Rough figures, taken from calculations and perturbed at random

* monoclinic ZrO2, nearest-neighbor pair of a H atom at an interstitial site and a H interstitial: approximate HSE06 +2/0 thermodynamic level (from VBM) 3.49 eV
* 4H-SiC, C_Si-S_C pair: approximate HSE06 (remark: C_Si–S_C(+2) can rearrange into a lower defect; C_Si–S_C can rearrange into a lower defect) energy of the +2/+1 transition above the valence band top 1.95 eV
* HfZrO4 (Pc), extra H atom between lattice sites next to the Ta-on-Hf substitution, an ordered alloy: approximate HSE06 location of ε(+2/0) above the valence band edge 3.81 eV
* θ-Al2O3, Hf on Al's site next to interstitial H: approximate HSE06 ε(0/-1) referenced to the valence band edge 6.53 eV
* alpha-quartz SiO2 (P3221), first-neighbour pair formed by F occupying one O site and an empty Si lattice site: approximate HSE06 ε(-1/-2) − E_V 4.92 eV
* monoclinic HfO2 (P21/c), vacant O site as a nearest neighbour of Nb at a site normally held by Hf: approximate HSE06 transition level above valence band (-2/-3) 5.48 eV